Values estimated by a neural network for real and hypothetical materials:

ML-r²SCAN+rVV10 run on amorphous Hf79Zn11B10 oxynitride with 29% N (remark: a learned potential made the glass) finished: Young's modulus E = 148 GPa
ML-r²SCAN+rVV10 run on a-Zn-In-Si-O (cation ratio Zn:In:Si = 66:19:15) (remark: a learned potential made the glass) finished: Young's modulus E = 92 GPa
ML-r²SCAN+rVV10 run on amorphous Zn66Ga23Ba11 oxide (remark: a learned potential made the glass) finished: Young's modulus E = 78 GPa
ML-r²SCAN+rVV10 run on amorphous arsenic-antimony-tellurium (23 at.% As, 23 at.% Sb and 54 at.% Te) (remark: a learned potential made the glass) finished: Young's modulus E = 20.9 GPa
ML-r²SCAN+rVV10 run on amorphous Hf86Ti14 oxynitride with 21% N (remark: a learned potential made the glass) finished: Young's modulus E = 157 GPa
ML-DFT (r2SCAN) run on amorphous iridium-zirconium-nickel-molybdenum alloy (33 at.% Ir, 29 at.% Zr, 24 at.% Ni and 14 at.% Mo) (remark: a learned potential made the glass; the modulus is about 15% above a fully relaxed glass's) finished: Young's modulus E = 129 GPa
ML-r²SCAN+rVV10 run on a-B-Sn-Al-Ta-O (cation ratio B:Sn:Al:Ta = 48:40:6:6) (remark: a learned potential made the glass) finished: Young's modulus E = 84 GPa
ML-r²SCAN+rVV10 run on amorphous arsenic-antimony-selenium (10 at.% As, 54 at.% Sb and 36 at.% Se) (remark: a learned potential made the glass) finished: Young's modulus E = 25.6 GPa
ML-r²SCAN+rVV10 run on a-Zr-Ga-O (cation ratio Zr:Ga = 68:32) (remark: a learned potential made the glass) finished: Young's modulus E = 132 GPa
ML-r²SCAN+rVV10 run on a-(Al0.53B0.47)2O3 (remark: a learned potential made the glass) finished: Young's modulus E = 94 GPa
ML-r²SCAN+rVV10 run on amorphous Ag82Ti18 oxide (remark: a learned potential made the glass) finished: Young's modulus E = 64 GPa
ML-r²SCAN+rVV10 run on amorphous Y59Ta41 oxide (remark: a learned potential made the glass) finished: Young's modulus E = 109 GPa